Machine-learning estimates, not calculations

R-3m B6As(10-11) on F-43m TiPtSn(110)
functional: ML-predicted r2SCAN+rVV10
interfacial work of separation: 2.55 J/m²

orthorhombic SrSn(001)/hexagonal Tc(0001) interface
functional: ML-predicted r2SCAN+rVV10
interfacial work of separation: 2.04 J/m²

rock-salt TbAs(100)/tetragonal Ti4O5(001) interface
functional: ML-predicted r2SCAN+rVV10
interfacial work of separation: 1.46 J/m²

I41/amd Mo2N(001) on P63/mmc PtSn(10-11)
functional: ML-predicted r2SCAN+rVV10
interfacial work of separation: 2.81 J/m²

C15 MgCu2(100)/cubic LiCl(100) interface
functional: ML-predicted r2SCAN+rVV10
remark: this method failed a lab check: work of separation
interfacial work of separation: 0.46 J/m²

tetragonal BaTe3(100)/β-BeO2H2(011) interface
functional: ML-predicted r2SCAN+rVV10
interfacial work of separation: 0.65 J/m²

cubic AgCl(100)/cubic GaN(100) interface
functional: ML-predicted r2SCAN+rVV10
interfacial work of separation: 1.73 J/m²

rhombohedral Pd20Te7(11-20)/hexagonal Ti(10-10) interface
functional: ML-predicted r2SCAN+rVV10
interfacial work of separation: 4.31 J/m²

hexagonal SrPd5(10-10)/monoclinic Pd7Se2(10-1) interface
functional: ML-predicted r2SCAN+rVV10
interfacial work of separation: 2.77 J/m²

C15 HfMo2(110)/brownmillerite-type Ca2Al2O5(010) interface
functional: ML-predicted r2SCAN+rVV10
remark: this method failed a lab check: work of separation
interfacial work of separation: 2.44 J/m²

Fm-3m Ca(111) on Cmcm YGe(010)
functional: ML-predicted r2SCAN+rVV10
interfacial work of separation: 1.56 J/m²

rhombohedral Ti8C5(0001)/cubic Mo3Ge(111) interface
functional: ML-predicted r2SCAN+rVV10
interfacial work of separation: 4.51 J/m²